Calculated results with some random noise added

According to approximate HSE06, a N_{O}-La_{Zr} pair in HZO (Pc, #7) (alloy in an ordered configuration) has an E(0/2−) - E_VBM of 2.24 eV. According to approximate HSE06, a Se_{Si}-Sb_{Si} pair in diamond cubic silicon has an Eb (positive means attraction) for Fermi level at the valence band maximum of -0.62 eV. At the approximate HSE06 level, Y_{Hf} in hafnon (hafnium silicate) shows an E(0/−) - E_VBM of 0.35 eV. At the approximate r²SCAN level, Zn migration by the interstitial mechanism in La2O3 (P-3m1) (hexagonal, charge +2) (remark: The lowest form's or the saddle's largest moves, in the smaller cell and then in HSE06, add up to over 0.8 Å, so HSE06's value is less sure) shows a migration energy for two-dimensional diffusion in the (0 0 1) plane of 0.94 eV. According to approximate HSE06, a Lu_{Hf}-Al_{Hf} pair in monoclinic hafnium oxide has an Eb (positive means attraction) for (Al_{Hf}-Lu_{Hf})²⁻ formed from Al_{Hf}⁻ + Lu_{Hf}⁻ of -0.37 eV. According to approximate HSE06, a Ca_{Al}-C_{Al} pair in alpha-alumina (R-3c, #167) has an Eb (positive means attraction) for (C_{Al}-Ca_{Al})²⁻ formed from C_{Al}⁻ + Ca_{Al}⁻ of -0.04 eV. According to approximate HSE06, a V_{O}-V_{Ga} pair in β-gallium oxide (C2/m, #12) (remark: a lower state of v_Ga–v_O(+2) may be missing; v_Ga–v_O can rearrange into a lower defect; v_Ga can rearrange into a lower defect) has an Eb (positive means attraction) for (V_{Ga}-V_{O})²⁺ formed from V_{Ga}⁰ + V_{O}²⁺ of 2.29 eV. At the approximate HSE06 level, a V_{Ga}-O_{N} pair in wurtzite gallium nitride shows an Eb (positive means attraction) for (O_{N}-V_{Ga})⁺ formed from O_{N}⁺ + V_{Ga}⁰ of 1.34 eV.